Estimates for ideal, clean interfaces

When a film of tetragonal Ba$_2$Nb$_5$O$_9$(001) on cubic YPt$_3$(111) is calculated with surrogate r2SCAN+rVV10, the work of separation is 1.82 J/m².

When a film of cubic MgPd(110) on cubic V$_3$Si(110) is calculated with surrogate r2SCAN+rVV10, the work of separation is 3.03 J/m².

When a film of tetragonal Zr$_2$Si(101) on α-Ga(111) is calculated with surrogate r2SCAN+rVV10, the work of separation is 3.14 J/m².

When a film of Cu3Au-type HfIr$_3$(111) on tetragonal CdAs$_2$(100) is calculated with surrogate r2SCAN+rVV10 (remark: this method failed a lab check: work of separation), the work of separation is 2.26 J/m².

When Fd-3m ZrW2(100) on P-3m1 Sc2C(0001) is calculated with surrogate r2SCAN+rVV10, the work of separation is 3.03 J/m².

When a film of rhombohedral RbPrSe$_2$(0001) on rhombohedral Al$_4$C$_3$(0001) is calculated with surrogate r2SCAN+rVV10, the work of separation is 0.25 J/m².

When a film of MgCu2-type HfMo$_2$(110) on rhombohedral ZnSnF$_6$(01$\bar{1}$2) is calculated with surrogate r2SCAN+rVV10 (remark: this method failed a lab check: work of separation), the work of separation is 2.86 J/m².

We ran surrogate r2SCAN+rVV10 on a film of orthorhombic ScGe(001) on 3C-Ag(111) and found that its work of separation is 1.76 J/m².

When a film of hexagonal MoC(11$\bar{2}$0) on hexagonal WB$_2$(10$\bar{1}$2) is calculated with surrogate r2SCAN+rVV10, the work of separation is 3.54 J/m².

When a film of cubic ZnTe(110) on hexagonal SrCuAs(10$\bar{1}$0) is calculated with surrogate r2SCAN+rVV10, the work of separation is 0.55 J/m².

We ran surrogate r2SCAN+rVV10 on γ-LiAlO2-structured LiAlO$_2$(100) covered by La(111) (remark: this method failed a lab check: a work of adhesion's change between two substrates) and found that its work of separation is 0.52 J/m².

When a film of cubic Ni$_3$Ge(100) on hexagonal Ti(0001) is calculated with surrogate r2SCAN+rVV10, the work of separation is 6.01 J/m².

When a film of cubic SrHg(111) on D8m W$_5$Si$_3$(110) is calculated with surrogate r2SCAN+rVV10, the work of separation is 2.04 J/m².

We ran surrogate r2SCAN+rVV10 on a film of tetragonal V$_3$B$_2$(201) on body-centered cubic Ag$_3$PO$_4$(110) (remark: this method failed a lab check: work of separation) and found that its work of separation is 2.93 J/m².

We ran surrogate r2SCAN+rVV10 on a film of tetragonal Hf$_5$Te$_4$(110) on monoclinic ScTaO$_4$(110) (remark: this method failed a lab check: work of separation) and found that its work of separation is 0.95 J/m².

We ran surrogate r2SCAN+rVV10 on SiO$_2$(110) (rutile type) covered by Cd(0001) (remark: this method failed a lab check: a work of adhesion's change between two substrates) and found that its work of separation is 0.55 J/m².

We ran surrogate r2SCAN+rVV10 on a film of C15 PrPt$_2$(110) on cubic Mg$_2$Si(110) (remark: this method failed a lab check: work of separation) and found that its work of separation is 2.48 J/m².

When a film of tetragonal TiAl$_3$(001) on cubic Rb$_2$O(100) is calculated with surrogate r2SCAN+rVV10 (remark: this method failed a lab check: work of separation), the work of separation is 0.47 J/m².

We ran surrogate r2SCAN+rVV10 on a film of tetragonal Ta$_4$N$_5$(001) on cubic HoTe(100) and found that its work of separation is 1.71 J/m².

When Pm-3m NdHg(111) on Cmcm ZrSi(010) is calculated with surrogate r2SCAN+rVV10, the work of separation is 2.05 J/m².

When Pmmn RuB2(001) on P63mc Ru7B3(10-10) is calculated with surrogate r2SCAN+rVV10, the work of separation is 5.03 J/m².

When a film of face-centered cubic Pd(111) on hexagonal Na$_3$Sb(0001) is calculated with surrogate r2SCAN+rVV10 (remark: this method failed a lab check: work of separation), the work of separation is 1.48 J/m².

When a film of face-centered cubic Pd(100) on CsCl-type YAg(111) is calculated with surrogate r2SCAN+rVV10, the work of separation is 3.88 J/m².

When a film of cubic CoSi$_2$(111) on tetragonal MnPd(110) is calculated with surrogate r2SCAN+rVV10, the work of separation is 3.21 J/m².